ML estimates for possibly hypothetical materials

ML-r2SCAN run on non-crystalline SiC0.406N0.156 (density 2.154 g/cm³) (remark: a learned potential made the glass) finished: ε(0) = 13.8
ML-r2SCAN run on non-crystalline hafnium yttrium zirconium oxide (Hf0.47Y0.31Zr0.22O1.845) (remark: a learned potential made the glass) finished: ε(0) = 20.4
ML-r2SCAN run on non-crystalline zirconium tungsten magnesium tantalum oxide (Zr0.57W0.21Mg0.11Ta0.11O2.155) (remark: a learned potential made the glass) finished: ε(0) = 18.7
ML-r2SCAN run on amorphous Hf83Al9Si8 oxide (remark: a learned potential made the glass) finished: ε(0) = 16.7